Estimates, from a fitted model

Columns: ML-estimated volume per atom V₀ [Å³ per atom]; ML-estimated highest phonon frequency ω_max [cm-1]
Mo(HAsO3)2: 12.9 1900
MgP2PbO7: 12.4 1200
SrEr2CuO5: 12.9 690
La3Ru23Si11: 14.7 430
SrGeTa2O8: 13.5 970
Ca8Cd4Sb21As19S68 (P1): 24 380
Al0.98In0.02N: 10.5 770
La15NbSn14: 31 160
TiPtGa: 15.3 260
Ba2DyReS0.36O5.64: 15.3 810
Li3NaSnO4: 11.0 700
GaCoH14O8Cl4 (P-1): 11.0 3100
AsH4PO2: 12.1 2700
CsSmP4O12: 14.6 1200
GaB4H20N: 10.0 2900
B10H5Se2NCl4: 15.1 3000
CoMnBr6: 28 260
SrCs4Sn3O9: 19.4 700
H11AuC4IBrN2: 12.6 3300
Ag2AlBiO4: 14.0 710
Rb2Hg2H2Cl4Br2O: 25 1400
HoFe2Pd2: 16.5 250
Tb3Si2Se8I: 26 460
K0.3Na0.7PH2SeO3: 14.1 2500